A fitted model's guesses for real and hypothetical materials (not calculations).

Calculations on Ca3Y2Mn3Ni7 [C2/m] with ML-DFT (r2SCAN) yield an estimated VBM–CBM gap of 0.00 eV.
Calculations on a N_S center in AgCuIn2S4 [I-42m] (Δμ at the growth limit of lowest defect ΔHf) with ML-r2SCAN with HSE06 band edges (remark: further charges may be stable) yield a defect formation energy at mid-gap of 3.23 eV.
Calculations on tetragonal SrHBr(001) on top of tetragonal Ca4Sb2O(001) with ML-r2SCAN+rVV10 (remark: this method failed a lab check) yield a W_sep of 0.38 J m⁻².
With ML-r2SCAN+rVV10, we obtain for C4H4Tl2O6 [C2] a heat of formation of -0.86 eV/atom.
With ML-DFT (r2SCAN), we obtain for amorphous gallium silicon tungsten oxide (Si/(Ga+Si+W) = 0.4, W/(Ga+Si+W) = 0.16) (remark: a learned potential made the glass) a static dielectric constant of 6.56.
Calculations on BaAl2CuSi3S10 [Pm] with ML-HSEsol yield an ε(0) of 8.3.
Calculations on a neutral Va_Zn center in InAg11Zn [C2/m] (Zn-rich regime) with ML-DFT (r2SCAN) yield a formation energy of 0.82 eV.
Calculations on Co12H9CdN3O4 [Ibam] with ML-r2SCAN+rVV10 yield a hole effective mass mp* of 4.8 m_0.